Surrogate-model predictions

Task: estimate the surrogate r2SCAN+rVV10 result for a Bi(011̄2) [R3̄m]/SnO₂(110) [P4₂/mnm] junction (remark: this method failed a lab check: work of separation).
Answer: W_sep 1.1 J/m²

Task: estimate the surrogate r2SCAN+rVV10 result for a HfB₂(101̄1) [P6/mmm]/Na(100) [Im3̄m] junction.
Answer: W_sep 1.3 J/m²

Q: What does surrogate r2SCAN+rVV10 give for an Ir₂Si(001) [Pnma]/Ti₃InN(111) [Pm3̄m] junction?
A: The W_sep is 4.6 J/m².

Q: What does surrogate r2SCAN+rVV10 give for Fm-3m CoSi2(111) on R-3c InF3(0001) (remark: this method failed a lab check: work of separation)?
A: The W_sep is 0.8 J/m².

Q: What does surrogate r2SCAN+rVV10 give for a Ba₃SiO₅(110) [I4/mcm]/LaNbO₄(010) [C2/c] junction?
A: The W_sep is 1.5 J/m².

Task: estimate the surrogate r2SCAN+rVV10 result for a PdCu₃(100) [Pm3̄m]/CaMg₂As₂(0001) [P3̄m1] junction (remark: this method failed a lab check: work of separation).
Answer: W_sep 1.8 J/m²

Task: estimate the surrogate r2SCAN+rVV10 result for a HfRu(110) [Pm3̄m]/CaTiO₃(010) [Pnma] junction (remark: this method failed a lab check: work of separation).
Answer: W_sep 2.4 J/m²

Q: What does surrogate r2SCAN+rVV10 give for Fm-3m Al(100) on Cmc21 K2Se3(010) (remark: this method failed a lab check: work of separation)?
A: The W_sep is 1.6 J/m².

Q: What does surrogate r2SCAN+rVV10 give for a Dy(0001) [P6₃/mmc]/PtAs₂(100) [Pa3̄] junction (remark: this method failed a lab check: work of separation)?
A: The W_sep is 3.3 J/m².

Task: estimate the surrogate r2SCAN+rVV10 result for P-4m2 CdZnTe2(112) [zincblende (110)] on F-43m AlSb(100).
Answer: W_sep 0.8 J/m²

Task: estimate the surrogate r2SCAN+rVV10 result for an YCo₅(112̄1) [P6/mmm]/Ta₂C(0001) [P3̄m1] junction.
Answer: W_sep 4.8 J/m²

Task: estimate the surrogate r2SCAN+rVV10 result for Immm V3B4(110) on R-3m Bi2Te3(0001) (remark: this method failed a lab check: work of separation).
Answer: W_sep 1.2 J/m²

Q: What does surrogate r2SCAN+rVV10 give for Fd-3m LiGa(100) on I41/amd WB(112)?
A: The W_sep is 2.7 J/m².

Q: What does surrogate r2SCAN+rVV10 give for a Ho(0001) [P6₃/mmc]/Zn(0001) [P6₃/mmc] junction?
A: The W_sep is 2.3 J/m².

Q: What does surrogate r2SCAN+rVV10 give for a Zn(0001) [P6₃/mmc]/SrTl(110) [Pm3̄m] junction?
A: The W_sep is 1.3 J/m².

Task: estimate the surrogate r2SCAN+rVV10 result for a NaYS₂(101̄1) [R3̄m]/ZrMo₂O₈(111̄) [C2/c] junction.
Answer: W_sep 0.8 J/m²

Q: What does surrogate r2SCAN+rVV10 give for P63/mmc WB2(10-12) on Im-3m Li(110)?
A: The W_sep is 2.8 J/m².

Q: What does surrogate r2SCAN+rVV10 give for Fm-3m ZrB12(100) on Fd-3m ZnAl2S4(100) (remark: this method failed a lab check: work of separation)?
A: The W_sep is 1.5 J/m².

Task: estimate the surrogate r2SCAN+rVV10 result for a RhSi(100) [P2₁3]/GaN(101̄0) [P6₃mc] junction (remark: this method failed a lab check: work of separation).
Answer: W_sep 2.1 J/m²

Task: estimate the surrogate r2SCAN+rVV10 result for a Nb₅B₆(010) [Cmmm]/LaGa₂(101̄1) [P6/mmm] junction.
Answer: W_sep 3 J/m²

Q: What does surrogate r2SCAN+rVV10 give for P-3m1 NiTe2(0001) on P63/mcm Sc5Si3(0001)?
A: The W_sep is 2.3 J/m².

Q: What does surrogate r2SCAN+rVV10 give for a Zn(0001) coating on spinel-structured ZnGa₂O₄(001) (remark: this method failed a lab check: a work of adhesion's change between two substrates)?
A: The W_sep is 1.1 J/m².

Task: estimate the surrogate r2SCAN+rVV10 result for a Ca₄Sb₂O(001) [I4/mmm]/RuGe(110) [P2₁3] junction.
Answer: W_sep 1.2 J/m²

Task: estimate the surrogate r2SCAN+rVV10 result for Fm-3m PbSe(100) on Ima2 Ba2In2O5(100).
Answer: W_sep 1.2 J/m²